Neural-network predictions for known or invented materials (not simulated directly)

Within ML-r2SCAN+rVV10, trigonal Mg$_3$Si$_2$Te$_6$ (0001) (P$\bar{3}$1c, trigonal) is found to have a surface formation energy of 0.20 J/m².
the junction between InAlAs (In fraction 0.75) and In$_{0.3125}$Al$_{0.6875}$As$_{0.8125}$Sb$_{0.1875}$, (001) orientation, at the in-plane lattice constant of InP was studied in ML-HSE06 with spin–orbit coupling (remark: this method failed a lab check), where its valence-band edge of the first layer above that of the second layer equals 0.03 eV.
Cu and Si on each other's sites in orthorhombic Cu$_3$SiO$_4$ (Cccm, orthorhombic) (charge: 0) was studied in ML-r2SCAN+U, where its energy cost of swapping two nearby atoms equals 3.27 eV.
Within ML-r2SCAN meta-GGA, the neutral N vacancy in hexagonal Ca$_3$Mg$_2$Al$_4$Ga$_6$N$_{10}$ (P6$_3$/mmc, hexagonal) (N-rich conditions) is found to have a formation energy of 3.51 eV.
trigonal TiAl$_3$O (P$\bar{3}$m1, trigonal) was studied in ML-r2SCAN meta-GGA, where its ΔH$_f$ equals -1.13 eV atom⁻¹.
PbS(110) [Fm$\bar{3}$m] on LiO(10$\bar{1}$2) [P6$_3$/mmc], coincidence cell 2 was studied in ML-r2SCAN+rVV10 with HSE06 band edges, where its valence-band edge of the film above that of the substrate equals 2.04 eV.
K2BiScTe4 (P2/m) was studied in ML-r2SCAN+rVV10, where its electron band mass equals 0.64 m₀.
A Ba-on-Cd antisite in orthorhombic Ba$_2$CdAs$_2$ (Pnma, orthorhombic) (under the most favorable growth conditions for the defect) was studied in ML-r2SCAN with HSE06 band edges (remark: further charges may be stable), where its defect formation energy at mid-gap equals 1.38 eV.
Within ML-r2SCAN meta-GGA, tetragonal FeGeCr$_6$ (P4/mmm, tetragonal) is found to have a ΔH$_f$ of 0.08 eV atom⁻¹.
Within ML-r2SCAN+U, rhombohedral Cr(SO$_4$)$_2$ (R3, rhombohedral) (remark: without LO-TO splitting) is found to have a highest-frequency Γ mode without LO–TO splitting of 1226 cm⁻¹.
TiO$_2$(101) [I4$_1$/amd] on CuInS$_2$(110) [I$\bar{4}$2d] was studied in ML-r2SCAN+rVV10 with HSE06 band edges, where its valence-band edge of the film above that of the substrate equals -2.72 eV.
amorphous Co75Ni7P12W6 was studied in ML-r2SCAN meta-GGA (remark: a learned potential made the glass), where its density ρ equals 9.39 g/cc.